Estimates, from a fitted model

# ML-estimated electron work function [electron volts]; ML-estimated Debye temperature [K]; ML-estimated Young modulus [GPa]; ML-estimated formation enthalpy [eV/at.]
Fe3SnH6CN = 4.26 370 78 -0.06
La0.44Ca0.56B6 = 2.77 910 339 -0.45
Li6NCl3 = 3.67 460 60 -1.41
BaSi4 = 3.61 380 90 -0.29
cubic Ce0.4Ca0.6B6 (Pm-3m) = 2.70 820 293 -0.48
hexagonal AuCa (P6_3/mmc) = 3.03 180 51 -0.72
Si0.94Ge0.06C1.017B0.015 = 5.17 1000 414 -0.31
OH6NSnCl3 = 4.89 220 20.0 -0.79
fluorine = 6.54 160 8.9 -0.22
K0.04Ba0.96MgO2.62 = 4.10 380 123 -2.66
Ga2O2.92S0.08 = 4.12 550 214 -2.24
TlSc0.33In0.67Te2 = 4.75 140 36.2 -0.57
Cr6InS4 = 4.46 340 111 -0.59
orthorhombic Co0.8Pd0.2Te2 (Pnnm) = 5.01 260 104 -0.27
Ti2As6S13 = 5.50 230 33.1 -0.52
Ag14P2WSe14 = 5.11 140 28.3 -0.19
orthorhombic TaRh (Pmma) = 4.65 300 226 -0.50
Al1.66Pr0.34Te1.85Se1.15 = 5.04 200 39.3 -0.97
ZrC0.912Ti0.048 = 3.72 680 383 -1.05
Sr3Rh2O7F2 = 4.80 340 100 -2.25
As0.52Sb1.48 = 4.55 220 63 -0.03
PdHgSe = 4.87 160 58 -0.28
RbSc2P2 = 1.62 300 70 -1.22
Rh4Sn3 = 4.59 300 168 -0.50